As discussed, the ML-estimated electrical resistivity of Pd0.94Rh0.06 is 26.9 μΩ·cm.

As discussed, the ML-estimated Debye temperature θ_D of Lu0.6Sc0.4MnSi (Pnma, orthorhombic) is 349 kelvin.

As discussed, the ML-estimated elastic constant C12 of InAu2 is 91 GPa.

As discussed, the ML-estimated volume modulus of Ta0.0286Nb0.9234B2 (P6/mmm, hexagonal) is 287 GPa.

As discussed, the ML-estimated lattice parameter a of Nb3P0.9Si0.1 [Pm-3n, cubic] is 7.2 Å.

As discussed, the ML-estimated lattice parameter a of EuSi4Pd9 [I4/mcm, tetragonal] is 8.1 Å.

As discussed, the ML-estimated Poisson's ratio ν of Li3Yb2F9 is 0.27.

As discussed, the ML-estimated total thermal conductivity of Cr0.02B0.98Pb7Br3O7 is 0.94 W/m·K.

As discussed, the ML-estimated average volume per atom of SmGa3(BO3)4 is 9.62 Å³ per atom.

As discussed, the ML-estimated average volume per atom of Ce7B12Ir12 is 15.35 Å³ per atom.

As discussed, the ML-estimated band gap of GeSb1.5Bi0.5Te4 is 0.41 eV.

As discussed, the ML-estimated average volume per atom of NiSb2F12 (P-1, triclinic) is 13.35 Å³ per atom.

As discussed, the ML-estimated Debye temperature θ_D of BaInGe is 192 kelvin.

As discussed, the ML-estimated zero-frequency dielectric constant of LaH6C3O9 is 6.5.

As discussed, the ML-estimated band gap of Ta0.5Hf0.67N0.33O1.5 is 0.02 eV.

As discussed, the ML-estimated Debye temperature θ_D of Ce2Re3Ge5 (P4/mnc) is 270 kelvin.